Estimated by a model fitted to DFT

compound, system, method, binding energy (positive if they attract) (between neutral defects) [eV]
wurtzite ZnO, Li_Zn-Mn_i pair, ML-HSE06 hybrid DFT, 3.15